Hf (space group P63/mmc), dilute Si solute
functional: ML-r2SCAN meta-GGA
solution energy relative to the elemental solute: -0.59 eV

body-centered cubic rhodium metal, Cu in dilute solid solution
functional: ML-r2SCAN meta-GGA
solution energy relative to the elemental solute: 0.27 eV

Bi (space group C2/m), dilute Sn solute
functional: ML-r2SCAN+rVV10
solution energy relative to the elemental solute: 0.20 eV

tin (space group I41/amd, tetragonal), Sc in dilute solid solution
functional: ML-r2SCAN meta-GGA
solution energy relative to the elemental solute: -0.62 eV

alpha-chromium metal, P in dilute solid solution
functional: ML-r2SCAN meta-GGA
solution energy relative to the elemental solute: -0.10 eV

body-centered cubic niobium metal, Pd in dilute solid solution
functional: ML-r2SCAN meta-GGA
solution energy relative to the elemental solute: -0.89 eV

fcc aluminum, Mn in dilute solid solution
functional: ML-r2SCAN meta-GGA
solution energy relative to the elemental solute: -0.61 eV

molybdenum (space group Im-3m, cubic), Nb in dilute solid solution
functional: ML-r2SCAN meta-GGA
solution energy relative to the elemental solute: -0.48 eV

elemental silver (space group P4132, cubic), Al in dilute solid solution
functional: ML-r2SCAN meta-GGA
solution energy relative to the elemental solute: -0.20 eV

W (space group Im-3m), dilute Sr solute
functional: ML-r2SCAN meta-GGA
solution energy relative to the elemental solute: 6.27 eV

omega-phase titanium, Sc in dilute solid solution
functional: ML-r2SCAN meta-GGA
solution energy relative to the elemental solute: 0.42 eV

zirconium (space group P63/mmc, hexagonal), Zn in dilute solid solution
functional: ML-r2SCAN meta-GGA
solution energy relative to the elemental solute: -0.14 eV